At the ML-r2SCAN+rVV10 with HSE06 band edges level, Im-3m Mo(111) on Pm-3m BaSnO3(110) (remark: this method failed a lab check) shows an n-type barrier height of -0.56 eV.
According to ML-r2SCAN+rVV10 with HSE06 band edges, Fm-3m HoTe(100) on Fm-3m NaF(100) (remark: this method failed a lab check; 4f levels left out) has an n-type barrier height of 1.66 eV.
According to ML-r2SCAN+rVV10 with HSE06 band edges, the V2AlC(10-10)/AlGaN2(010) [wurtzite (10-10)] interface (remark: this method failed a lab check) has an n-type barrier height of 1.81 eV.
At the ML-r2SCAN+rVV10 with HSE06 band edges level, the RuAl(110)/SnO2(100) interface (remark: this method failed a lab check) shows an n-type barrier height of -0.33 eV.
According to ML-r2SCAN+rVV10 with HSE06 band edges, the Ga(111)/SrHCl(001) interface (remark: this method failed a lab check) has an n-type barrier height of 2.17 eV.
According to ML-r2SCAN+rVV10 with HSE06 band edges, I4/mcm Mo5Si3(110) on Pmc21 InGaN2(010) [wurtzite (10-10)] (remark: this method failed a lab check) has an n-type barrier height of -0.14 eV.
At the ML-r2SCAN+rVV10 with HSE06 band edges level, P-6m2 WN(10-12) on P-3m1 SrMg2Bi2(0001) (remark: this method failed a lab check) shows an n-type barrier height of 0.31 eV.
At the ML-r2SCAN+rVV10 with HSE06 band edges level, the TaN(10-10) [P-6m2]/InS(010) interface (remark: this method failed a lab check) shows an n-type barrier height of 0.85 eV.